Estimated by a model fitted to DFT

When P4/mmm NbIr(100) on Fm-3m ScS(100) is calculated with ML-predicted r²SCAN+rVV10, the work of interfacial separation is 2.9 J m-2.

When the P-3m1 Sb₂Te(0001)/Pm-3m Po(100) interface is calculated with ML-predicted r²SCAN+rVV10, the work of interfacial separation is 0.4 J m-2.

We ran ML-predicted r²SCAN+rVV10 on the Fm-3m Al(111)/Ibam Ba₂ZnBi₂(011) interface (remark: this method failed a lab check: work of separation) and found that its work of interfacial separation is 1 J m-2.

We ran ML-predicted r²SCAN+rVV10 on P21/c Co2Al9(001) on F-43m YNiSb(110) (remark: this method failed a lab check: work of separation) and found that its work of interfacial separation is 2.3 J m-2.

When the Ir(111)/Mo₂B(101) interface is calculated with ML-predicted r²SCAN+rVV10 (remark: this method has passed no lab check, and failed one on pairs that react), the work of separation (WoS) is 5.2 J m-2.

We ran ML-predicted r²SCAN+rVV10 on the I4₁md NbP(001)/P6₃/mmc Nb₂GaC(10-10) interface and found that its work of interfacial separation is 2.9 J m-2.

We ran ML-predicted r²SCAN+rVV10 on the P-3m1 Ta₂C(0001)/R-3 BaSnF₆(10-10) interface (remark: this method failed a lab check: work of separation) and found that its work of interfacial separation is 1.7 J m-2.

We ran ML-predicted r²SCAN+rVV10 on the Pm-3m FeNi₃(111)/P-6m2 MoP(0001) interface and found that its work of interfacial separation is 4.9 J m-2.